Source of all values: a machine-learned model estimating the named method's output, not calculations or measurements. Some random noise has been added.

The ML-predicted r2SCAN prediction for the relaxed work of adhesion of Ta(110) on TiB(101) (FeB structure) with a sheet density of 5.8e14 N atoms per cm² trapped beneath the film (remark: not checked against measurements) is 3.47 J/m2.
Using ML-predicted HSE06, we find that the binding energy (neutral pair relative to its separate neutral parts, positive if bound) for a single Co atom replacing Mo paired with N on the Se sublattice at nearest-neighbour distance in monolayer MoSe2 is about 0.74 eV.
[ML-predicted HSE06] The pairwise binding energy for one Cr atom in place of a host Si atom and a single Ca atom replacing Ge on neighbouring sites in SiGe (remark: all defects neutral) is about 1.9 eV.
In the case of the HfH2 (relaxed from COD 2310961)/Si(001) heterointerface hosting In occupying one Si site (remark: an idealized interface), the dopant segregation energy (positive if the dopant prefers the semiconductor interior to every interface site) from ML-predicted r2SCAN is about -1.4 eV.
We report the ML-predicted r2SCAN+rVV10 relaxed work of separation (impurity left on the energetically preferred surface) for a film of Bi(0001) on Ti-ended TiB2(0001) (aluminium diboride structure) with an amount of O equivalent to 1.57 ML at the interface (remark: this method has passed no lab check, and failed one on pairs that react) as about 0.5 J/m².
Estimated association energy (energy released on pairing, with all species neutral) for Li substituting for Zn directly beside an interstitial Cl atom in zinc-blende ZnTe (ML-predicted HSE06): 1.3 eV.
The film-substrate work of separation (including relaxation, with the impurity remaining on the surface where it is more stable) obtained with ML-predicted r2SCAN for an interface holding 2.00 ML of Al between Bi(0001) and MnP-type PtSi(111) (remark: not checked against measurements) is 0.8 J/m².
If you need the separation energy per unit area (after relaxation, impurity kept on the side that minimizes the energy) for Sb(0001) deposited over 4.8 atoms/nm² of H on Ti-ended 211 MAX-type Ti2SnC(0001) (remark: not checked against measurements), ML-predicted r2SCAN gives 1.24 J/m2.
The ML-predicted HSE06 neutral-state binding energy for the 1NN complex of a single Re atom replacing Ga with Co at a site normally held by Ga in zinc-blende GaAs is 0.5 eV.
Q: What is the ML-predicted r2SCAN segregation energy per atom (most stable interface position minus a position inside the semiconductor) for one O atom in an interstitial position located at the Si(001)/Pd2B boundary (remark: an idealized interface)? A: -0.2 eV.
